# Learned estimates of DFT results for possibly hypothetical materials (not calculations)

ML-r²SCAN+rVV10 run on amorphous Ge19Sb13Nb48Se20 (remark: a learned potential made the glass) finished: formation energy = -0.35 eV/atom
ML-r²SCAN+rVV10 run on Cu2ZnSnTe3S (Cm), (010) surface finished: surface energy γ = 0.56 J m-2
ML-HSE06 run on Al2CaF8 (C2/m) finished: estimated bandgap energy = 9.58 eV
ML-HSE06 run on amorphous Si0.74La0.26OxNy (N/(N+O) = 0.11) (remark: a learned potential made the glass) finished: estimated band gap (tail states included) = 4.93 eV
ML-r2SCAN run on Pb3Pd/amorphous ZrO2 (remark: a learned potential made the glass) finished: work per unit area to separate the interface without relaxation = 0.20 J m-2
ML-r2SCAN run on Mg2GeS4 (P4122) finished: shear modulus of elasticity = 35.3 GPa
ML-HSE06 run on gallium tantalate (GaTaO4) (P2/c), W atom occupying a Ta lattice site (WTa) (remark: further charges may be stable) finished: ε(0/-) − E_v = 4.34 eV
ML-r²SCAN+U run on CoYSr3O6 (R-3c) (remark: without LO-TO splitting) finished: highest Γ-point phonon frequency = 575 cm-1
ML-HSE06 run on Ba2CaAl2P4 (C2/m) finished: estimated bandgap energy = 0.94 eV
ML-r²SCAN+rVV10 with HSE06 band edges run on Ba3In2O6 (001)/MnPS3 (001) heterostructure finished: VBO (Ba3In2O6 − MnPS3) = 1.42 eV
ML-r2SCAN run on Al10Ga2IrMgSc (P4mm) finished: formation energy per atom = -0.31 eV/atom
ML-HSE06 + SOC run on MgS0.875Se0.125/InAs heterostructure on Si(001) (remark: this method failed a lab check) finished: VBO (MgS0.875Se0.125 − InAs) = -2.49 eV